Properties predicted by machine learning for real and hypothetical materials.

tetragonal Sr₂Zn₂Ga₂SbAu₃ (P4̄m2); ML-DFT-r2SCAN; ρλ product along the least favorable axis 41.0 ×10⁻¹⁶ Ω m²
hexagonal Ir₃Ni₃Pt (P6₃/m); ML-DFT-r2SCAN; ρλ product along the least favorable axis 14.1 ×10⁻¹⁶ Ω m²
rhombohedral LaPdAg₂Ga₄ (R3̄m); ML-DFT-r2SCAN; ρλ product along the least favorable axis 34.8 ×10⁻¹⁶ Ω m²
hexagonal Zr₆Ni₂₀P₁₃ (P6̄); ML-DFT-r2SCAN; ρλ product along the least favorable axis 62 ×10⁻¹⁶ Ω m²